Estimates, from a fitted model

europium(III) iodide (EuI3) is characterized by a room-temperature ML-estimated formation enthalpy of -1.51 eV atom⁻¹.
The room-temperature ML-estimated formation energy in BrCl3 is -0.17 eV/atom.
At room temperature the ML-estimated formation enthalpy of Tb2B3 (Cmcm, No. 63) is approximately -0.61 eV per atom.
Sr6MnN5 has an ML-estimated enthalpy of formation from the elements of -0.9 eV per atom at room temperature.